Approximate values from a learned model

[ML-r2SCAN meta-GGA] InMg5KO7 in P2/m, no. 10, (111) surface, from the bulk band edges: ionization energy = 4.7 eV
[ML-HSE06 hybrid DFT] Li2KPS4 in I-42m, no. 121, (110) surface, from the bulk band edges: ionization energy = 5.5 eV
[ML-r2SCAN meta-GGA] CoSrN in Pmc21, no. 26, (110) surface, from the bulk band edges: ionization energy = 2.8 eV
[ML-r2SCAN+rVV10] La4Se7S in P1, no. 1, (001) surface, from the bulk band edges: ionization energy = 4.8 eV
[ML-HSE06 hybrid DFT] Sr2CoSe3O9 in P-1, no. 2, (001) surface, from the bulk band edges: ionization energy = 6.6 eV
[ML-r2SCAN meta-GGA] BaNbO6P in P21/c, no. 14, (010) surface, from the bulk band edges: ionization energy = 6.8 eV
[ML-r2SCAN meta-GGA] Mo2Bi4O11 in P-1, no. 2, (01-1) surface, from the bulk band edges: ionization energy = 5.0 eV
[ML-r2SCAN meta-GGA] Rh3HfSm3Se9O2 in P21, no. 4, (11-1) surface, from the bulk band edges (remark: 4f levels left out): ionization energy = 5.4 eV
[ML-r2SCAN meta-GGA] C11H13N5 in C2/c, no. 15, (11-1) surface, from the bulk band edges: ionization energy = 5.5 eV
[ML-r2SCAN+rVV10] Cd2HgS3 in Cmc21, no. 36, (110) surface, from the bulk band edges: ionization energy = 6.1 eV
[ML-r2SCAN+U] VBF5 in C2/c, no. 15, (310) surface, from the bulk band edges: ionization energy = 5.7 eV
[ML-r2SCAN meta-GGA] H12C6N4O5 in P-1, (001) surface, from the bulk band edges: ionization energy = 6.2 eV
[ML-HSE06 hybrid DFT] Zn5Cd5Te4Se6 in P21/m, (100) surface, from the bulk band edges: ionization energy = 5.7 eV
[ML-HSE06 hybrid DFT] Hg3MgTe4 in I-42m, no. 121, (103) surface, from the bulk band edges: ionization energy = 5.5 eV
[ML-HSE06 hybrid DFT] GaCrS3 in I-42m, (001) surface, from the bulk band edges: ionization energy = 7.0 eV
[ML-r2SCAN meta-GGA] NbMgO3F in C2/m, no. 12, (131) surface, from the bulk band edges: ionization energy = 7.8 eV
[ML-r2SCAN+rVV10] BiK2Cs4P in R3m, no. 160, (0001) surface, from the bulk band edges: ionization energy = 1.8 eV
[ML-r2SCAN meta-GGA] La2SrO4 in P3m1, no. 156, (11-20) surface, from the bulk band edges: ionization energy = 4.1 eV
[ML-r2SCAN+rVV10] MgH3Cl3O in I-42m, (001) surface, from the bulk band edges: ionization energy = 7.9 eV
[ML-r2SCAN meta-GGA] Ca2TiO4 in Imm2, (130) surface, from the bulk band edges: ionization energy = 5.0 eV
[ML-r2SCAN meta-GGA] NiSnB2O6 in R-3, no. 148, (211) surface, from the bulk band edges: ionization energy = 7.9 eV
[ML-r2SCAN meta-GGA] Cs4P2Se6·6H2O in P21/c, no. 14, (11-1) surface, from the bulk band edges: ionization energy = 4.7 eV
[ML-HSE06 hybrid DFT] BeBa2Sb2F16 in Pc, no. 7, (010) surface, from the bulk band edges: ionization energy = 11.5 eV
[ML-HSE06 hybrid DFT] Ti2Sc2O7 in C2/m, no. 12, (20-1) surface, from the bulk band edges: ionization energy = 8.6 eV
[ML-r2SCAN meta-GGA] FeSb2F12 in P-1, no. 2, (10-1) surface, from the bulk band edges: ionization energy = 7.4 eV
[ML-r2SCAN meta-GGA] Sm3NaF10 in Fm-3m, no. 225, (100) surface, from the bulk band edges (remark: 4f levels left out): ionization energy = 8.3 eV
[ML-r2SCAN+rVV10] CoFe3Be2Te5Se in C2/m, no. 12, (20-1) surface, from the bulk band edges: ionization energy = 5.0 eV
[ML-HSE06 hybrid DFT] Nb24InLa7O72 in P1, no. 1, (010) surface, from the bulk band edges: ionization energy = 8.0 eV
[ML-r2SCAN+rVV10] KErCl4 in P2/c, (110) surface, from the bulk band edges (remark: 4f levels left out): ionization energy = 7.9 eV
[ML-r2SCAN meta-GGA] Na2BaO2 in I41/amd, no. 141, (103) surface, from the bulk band edges: ionization energy = 2.8 eV
[ML-HSE06 hybrid DFT] PuSCl2 in P21, no. 4, (001) surface, from the bulk band edges: ionization energy = 7.5 eV
[ML-HSE06 hybrid DFT] Li4IrO5 in P-1, (10-3) surface, from the bulk band edges: ionization energy = 6.7 eV